Surrogate-model predictions

{"compound": "hexagonal MnBi (10-10) on tetragonal Ba3In2O6 (001)", "method": "surrogate r2SCAN+rVV10", "remark": "this method failed a lab check: work of separation", "work of separation [J/m^2]": 0.5}
{"compound": "cubic CoSi2 (110) on zircon-type HfSiO4 (101)", "method": "surrogate r2SCAN+rVV10", "remark": "this method failed a lab check: work of separation", "work of separation [J/m^2]": 1}
{"compound": "cubic Sr3SnO (110) on cubic CoSi (100)", "method": "surrogate r2SCAN+rVV10", "work of separation [J/m^2]": 1.5}
{"compound": "I4/mmm HfH2(112) on P-3m1 Co2AlSi2(0001)", "method": "surrogate r2SCAN+rVV10", "work of separation [J/m^2]": 2.6}
{"compound": "cubic Pd16S7 (110) on tetragonal TaRu (101)", "method": "surrogate r2SCAN+rVV10", "work of separation [J/m^2]": 3.9}
{"compound": "Cmcm TaB(001) on Fm-3m DyH2(111)", "method": "surrogate r2SCAN+rVV10", "work of separation [J/m^2]": 2.7}
{"compound": "cubic LaRh2 (110) on cubic Cu3NbS4 (100)", "method": "surrogate r2SCAN+rVV10", "remark": "this method failed a lab check: work of separation", "work of separation [J/m^2]": 2}
{"compound": "cubic Pd3Sn (111) on cubic Ge (110)", "method": "surrogate r2SCAN+rVV10", "remark": "this method failed a lab check: work of separation", "work of separation [J/m^2]": 2.2}